Estimates, from a fitted model

compound | ML-estimated formation energy [eV/atom]
OSe5, -0.16
Ce2Pt, -0.8
HNO3 (No. 144), -0.44
Nb2Sb, -0.33
Al1.72Cu0.28Nb, -0.42
Fm-3m In0.03Y0.97O0.7H1.6, -1.8
Ir5C4, 0.19
SrH2O2, -2.0
Cs2NaLaF6, -3.6
Ir4Na2O9, -1.1
Mg0.61Pb0.39, -0.15
Cs3Rb(MoO4)2, -2.2
CeSi2O6, -3.3
CsLiRhBr5, -1.3
KBr3, -1.1
MoF4, -2.5
Rb2PbBr6, -1.3
K2Re3Se6, -0.66
BaH2P2O7, -2.4
Hf2Co, -0.35
GeCr2O4, -2.1
Ba2YNa3O7, -2.4
Si2Ru, -0.50
V11Fe, -0.06